Machine-learning estimates, not calculations

Ti(0001)/NbO(110) interface
functional: surrogate r2SCAN+rVV10
work of separation: 3.27 J/m²

Nb(110) coating on Ta-terminated TaN(101̄1) (tungsten carbide structure)
functional: surrogate r2SCAN+rVV10
remark: this method has passed no lab check, and failed one on pairs that react
work of separation: 4.58 J/m²